ML estimates for materials that may not exist (not first-principles results).

We ran ML-HSE06 hybrid DFT on As1 B1 Li1 [P-3m1] and found that its electronic part of the relative permittivity (εel) is 8.5.